# Approximate values from a learned model for real and hypothetical materials

- Al₂CoNb₃O (Fd3̄m, cubic), neutral Al vacancy defect, μ_Al at the Al-rich limit: ML-r²SCAN energy of formation 3.45 eV